Crystal  Symmetry  Functional  Remark  Estimated band-gap energy [eV]
Ac2GaN3  C2/c  ML-r2SCANh  -  2.73
monoclinic Pr₃Th₃Mg₄In₄  C2, No. 5  ML-r²SCAN  4f levels left out  0.00
orthorhombic dilithium chromate  Fddd, No. 70  ML-r²SCAN  -  2.67
monoclinic Ag₂CdGeSe₄  Pc, No. 7  ML-r2SCAN+rVV10  -  0.71